Surrogate-model predictions for possibly hypothetical materials.

ZrHgF₆ [P2/c] / ML-PBE0 (remark: without LO-TO splitting) / maximum zone-center phonon frequency (no LO-TO splitting): 604 cm⁻¹